Q: What does ML-r2SCAN+U give for Ba2MnWO6 [R3] (at 300 K)?
A: The heat-capacity-weighted phonon–phonon linewidth in per cent of frequency is 3.04.